{"formula": "Sc4Gd2O", "sg": "I4/mmm", "xc": "ML-r2SCAN", "plasma energy [eV]": 1.8}
{"formula": "Sc4Co3Sb4", "sg": "Pm", "xc": "ML-r2SCAN", "plasma energy [eV]": 1.4}
{"formula": "Bi6TePd3Pt2Rh3", "sg": "P6_3mc", "xc": "ML-r2SCAN+rVV10", "plasma energy [eV]": 3.2}
{"formula": "Mg4Rh2Bi5", "sg": "P2/m", "xc": "ML-r2SCAN", "plasma energy [eV]": 4.8}